Machine-learning estimates for materials that may not exist

With ML-r²SCAN, we obtain for the (101) facet of Mg₂Ni₂H (magnesium nickel hydride) (Cmce) a surface energy per unit area of 1.3 J/m2.

Calculations on a melilite-type Ca₂O₇Si₂Zn(100) slab (from the bulk band edges) with ML-HSE06 yield a VBM depth below vacuum of 8.3 eV.

With ML-GGA-PBEsol, we obtain for B₂K₃Li₃S₆ (F-43m) an elastic shear modulus of 11 GPa.

With ML-r²SCAN, we obtain for MnVO (manganese vanadium oxide) (P2₁/m) an elastic shear modulus of 72 GPa.